Calculated results with some random noise added

{"formula": "wurtzite GaN", "case": "Al_Ga-Ca_Ga", "xc": "approximate HSE06", "(+/0) level relative to the valence band maximum [eV]": 0.25}
{"formula": "monoclinic HfO2", "case": "Si_Hf-F_i", "xc": "approximate HSE06", "remark": "the host may rearrange around Si_Hf–F_i(0); Si_Hf–F_i can rearrange into a lower defect", "(0/−) level relative to the valence band maximum [eV]": 1.27}
{"formula": "2H-MoS2", "sg": "P63/mmc", "case": "P on S's site next to a vacancy of Mo", "xc": "approximate HSE06", "remark": "P_S–v_Mo(-1) can rearrange into a lower defect; P_S–v_Mo can rearrange into a lower defect", "(−/2−) level relative to the valence band maximum [eV]": 0.64}
{"formula": "bixbyite In2O3", "case": "C_O-Ti_In", "xc": "approximate HSE06", "remark": "C_O–Ti_In(+7) has rearranged away from the named sites; the host may rearrange around C_O–Ti_In(+7); C_O–Ti_In(+7) may not be converged; the host may rearrange around C_O–Ti_In(+5); C_O–Ti_In(+5) may not be converged", "(7+/5+) level relative to the valence band maximum [eV]": 1.2}
{"formula": "β-Si3N4", "case": "Si_N-O_i", "xc": "approximate HSE06", "remark": "Si_N–O_i can rearrange into a lower defect", "(−/3−) level relative to the valence band maximum [eV]": 4.72}